Machine-learned estimates follow: all values approximate what the named method would give, and none is a calculation or measurement. Some random noise has been added.

The predicted neutral complex binding energy for the nearest-neighbour configuration of a single P atom replacing O and a single Te atom replacing O in HfSiO4, using ML-predicted HSE06, is 0.9 eV.
The ML-predicted r2SCAN+rVV10 result for the relaxed interfacial work of separation of a layer of Ta(110) on a substrate of MoN(10-10) (δ-MoN structure) with S at a dose of 9.3e14 cm^-2 sandwiched between them (remark: this method has passed no lab check, and failed one on pairs that react) is 1.0 J/m2.
Method: ML-predicted r2SCAN+rVV10; property: work of separation after relaxation; structure: an interface holding H at 0.15 monolayer coverage between Ir(001) and NaF(001) (rock salt structure) (remark: this method failed a lab check: a work of adhesion's change between two substrates); value: 0.5 J/m².
For reference, the ML-predicted r2SCAN interface segregation energy (referenced to the dopant inside the semiconductor, negative if the best interface site attracts it) for one Fe atom in an interstitial position where ScCo meets Si(110) (remark: an idealized interface) is -2.61 eV.
With exchange and correlation described by ML-predicted r2SCAN+rVV10, the relaxed separation work for the Nb(110)/ζ-Fe2N-type Mo2C(111) interface with 4.1e14 atoms/cm² of Cl (remark: this method has passed no lab check, and failed one on pairs that react) is about 1.6 J/m².
